Compound & Symmetry & System & Functional & Remark & Acceptor ionization energy (-/0) [eV] \\
\hline
monoclinic BeGeAsP & Cc & Ca at the Be position & ML-HSE06 & further charges may be stable & 1.7 \\
orthorhombic Ba$_{5}$Sb$_{4}$ (barium antimonide) & Cmce & O at the Sb position & ML-DD-RSH-CAM & further charges may be stable & 0.4 \\
monoclinic scandium dioxide & C2/c & Cl at the O position & ML-HSE06 & further charges may be stable & 2.7 \\
rhombohedral magnesium orthovanadate & R$\bar{3}$m & N at the O position & ML-HSE06 & further charges may be stable & 2.6 \\